Estimated by a model fitted to DFT

crystal, space group, system, theory, remark, result
wurtzite ZnO, P63mc, P on Zn's site next to Re on Zn's site, ML-DFT-HSE06, -, binding energy of the complex (positive if bound) for (P_Zn–Re_Zn)^••••• from P_Zn^••• + Re_Zn^•• -2.04 eV
α-Al2O3, R-3c, Li on Al's site next to interstitial N, ML-estimated DFT-HSE06, shallow levels aren't counted, E(+3/+2) - E_VBM 0.38 eV
sinoite (Si2N2O), -, C-W pair (C_Si–W_Si), ML-estimated DFT-HSE06, -, binding energy of the complex (positive if bound) for EF at midgap 0.68 eV
zinc blende BN, No. 216, "Pt_i diffusion, 2+ charge state", ML-estimated DFT-r2SCAN, -, migration barrier 2.15 eV
Ge-I, -, Ru-Te pair (Ru_Ge–Te_Ge), estimated DFT-HSE06, -, binding energy of the complex (positive if bound) for neutral defects 0.81 eV
baddeleyite (ZrO2), -, Sr-Ta pair (Sr_Zr–Ta_Zr), surrogate DFT-HSE06, shallow levels aren't counted, E(+2/+1) - E_VBM 0.43 eV
4H-SiC, -, Ge at the C position complexed with a vanadium interstitial, ML-estimated DFT-HSE06, shallow levels aren't counted, E_CBM - E(+3/+2) 2.43 eV
monoclinic HfO2, -, Sc-Ni pair (Sc_Hf–Ni_i), estimated DFT-HSE06, -, binding energy of the complex (positive if bound) for (Sc_Hf–Ni_i)′′′ from Sc_Hf′ + Ni_i′′ -0.07 eV
zinc-blende GaAs, F-43m, C on Ga's site next to Se on As's site, surrogate DFT-HSE06, -, binding energy of the complex (positive if bound) for EF at the CBM 1.03 eV
zinc blende ZnS, No. 216, "Si_i diffusion, 2+ charge state", estimated DFT-r2SCAN, -, migration barrier 0.88 eV
alpha-quartz SiO2, P3221, Sn on Si's site next to interstitial K, surrogate DFT-HSE06, shallow levels aren't counted, E_CBM - E(+1/-1) 2.8 eV
beta-Ga2O3, No. 12, Be-Sr pair (Be_Ga–Sr_Ga), surrogate DFT-HSE06, shallow levels aren't counted, E(-1/-2) - E_VBM 1.91 eV
indium gallium zinc oxide (InGaZnO4), No. 10, "La-Mn pair (La_Ga–Mn_i), alloy in an ordered configuration", surrogate DFT-HSE06, -, binding energy of the complex (positive if bound) for (La_Ga–Mn_i)^• from La_Ga^× + Mn_i^• 0.18 eV
alpha-quartz GeO2, -, Be-Hf pair (Be_Ge–Hf_Ge), surrogate DFT-HSE06, shallow levels aren't counted, E(+1/0) - E_VBM 0.79 eV
diamond-cubic C, No. 227, "diffusion of the Al_C-V_C complex, 1+ charge state", estimated DFT-HSE06, -, migration barrier 9.33 eV
c-In2O3, -, B-Si pair (B_In–Si_In), ML-predicted DFT-HSE06, -, binding energy of the complex (positive if bound) for neutral defects 0.52 eV
ordered Hf0.5Zr0.5O2, No. 7, "Ga-Ge pair (Ga_Hf–Ge_Hf), alloy in an ordered configuration", estimated DFT-HSE06, -, binding energy of the complex (positive if bound) for Fermi level at the host's own trapped hole's level 0.36 eV
diamond cubic Si, -, Cr-H pair (Cr_i–H_i), estimated DFT-HSE06, -, binding energy of the complex (positive if bound) for (Cr_i–H_i)^• from Cr_i^• + H_i^× 1.21 eV
A-La2O3, -, Cu-F pair (Cu_La–F_O), ML-predicted DFT-HSE06, -, binding energy of the complex (positive if bound) for (Cu_La–F_O)^• from Cu_La^× + F_O^• 0.46 eV
wurtzite AlN, -, Cl-Mn pair (Cl_N–Mn_Al), estimated DFT-HSE06, shallow levels aren't counted, E(0/-1) - E_VBM 5.29 eV
rutile TiO2, No. 136, Mg-F pair (Mg_Ti–F_i), ML-DFT-HSE06, -, binding energy of the complex (positive if bound) for neutral defects 0.48 eV
wurtzite GaN, P63mc, Mg on Ga's site next to interstitial H, ML-predicted DFT-HSE06, -, binding energy of the complex (positive if bound) for (Mg_Ga–H_i)^× from Mg_Ga′ + H_i^• 1.12 eV
C54 TiSi2, No. 70, diffusion of the Co_Si-V_Si complex, ML-predicted DFT-r2SCAN, -, migration barrier 1.16 eV
rock salt MgO, -, In-Cu pair (In_Mg–Cu_i), ML-estimated DFT-HSE06, -, binding energy of the complex (positive if bound) for (In_Mg–Cu_i)^× from In_Mg^• + Cu_i′ 0.97 eV